Formula, Symmetry, Method, Ideal PCE at 0.5 μm absorber thickness (direct transitions only) [%]
monoclinic C12H14CoN4O6S2, P21/c, ML-r2SCAN+rVV10 shifted to the HSE06 gap, 0.3